Estimated by a model fitted to DFT

Crystal & Theory & Remark & Result \\
\hline
Na$_2$Se(111) deposited on ThCu$_2$P$_2$(0001) & ML-estimated r²SCAN+rVV10 & - & work of separation per unit area 0.5 J/m^2 \\
TmAu(111) deposited on TiS$_3$(001) & ML-estimated r²SCAN+rVV10 & this method failed a lab check: work of separation & work of separation per unit area 2.6 J/m^2 \\
Bi(0001)/lithium metasilicate-type Li$_2$SiO$_3$(100) & ML-estimated r²SCAN+rVV10 & this method failed a lab check: a work of adhesion's change between two substrates & interface separation energy 0.2 J/m^2 \\
K(110)/molybdite-type MoO$_3$(100) & ML-estimated r²SCAN+rVV10 & this method failed a lab check: a work of adhesion's change between two substrates & interface separation energy 2.2 J/m^2 \\
LaSn$_3$(111) deposited on SrTe(100) & ML-estimated r²SCAN+rVV10 & this method failed a lab check: work of separation & work of separation per unit area 0.5 J/m^2 \\
P6/mmm TaB2(10-11) on Fm-3m ZrB12(110) & ML-estimated r²SCAN+rVV10 & - & work of separation per unit area 3 J/m^2 \\
LaRh$_2$(111) deposited on Cu(100) & ML-estimated r²SCAN+rVV10 & - & work of separation per unit area 2.6 J/m^2 \\
F-43m CdTe(110) on Pnma GeSe(100) & ML-estimated r²SCAN+rVV10 & - & work of separation per unit area 0.3 J/m^2 \\
Mo$_3$Te$_4$(11$\bar{2}$0) deposited on LiZnP(110) & ML-estimated r²SCAN+rVV10 & this method failed a lab check: work of separation & work of separation per unit area 0.5 J/m^2 \\
HfS$_2$(0001) deposited on Tl$_2$O(0001) & ML-estimated r²SCAN+rVV10 & - & work of separation per unit area 0.4 J/m^2 \\
Pm-3m YbHg(110) on R-3m Sr2NI(10-14) & ML-estimated r²SCAN+rVV10 & this method failed a lab check: work of separation & work of separation per unit area 1 J/m^2 \\
Cu$_6$Sn$_5$(110) deposited on NbGe$_2$(0001) & ML-estimated r²SCAN+rVV10 & - & work of separation per unit area 2.3 J/m^2 \\
CoO(100) deposited on CaF$_2$(110) & ML-estimated r²SCAN+rVV10 & - & work of separation per unit area 0.7 J/m^2 \\
PdCu$_3$(110) deposited on InGaN$_2$(010) [wurtzite (10-10)] & ML-estimated r²SCAN+rVV10 & this method failed a lab check: work of separation & work of separation per unit area 2.3 J/m^2 \\
P42/mnm MoO2(001) on Fm-3m CaSe(100) & ML-estimated r²SCAN+rVV10 & this method failed a lab check: work of separation & work of separation per unit area 1 J/m^2 \\
R-3m Pt3Te4(0001) on R-3m TlErS2(0001) & ML-estimated r²SCAN+rVV10 & this method failed a lab check: work of separation & work of separation per unit area 0.3 J/m^2 \\